Estimates, from a fitted model

Bear in mind that SrGeP2 has an ML-estimated thermal conductivity k of 0.24 W/(cm K).